ML estimates for materials that may not exist (not first-principles results):

Dy2Al3Ga2Cu2Sn14 [P-4m2] by ML-DFT-HSE06 (remark: 4f levels left out) => predicted band gap 0.00 eV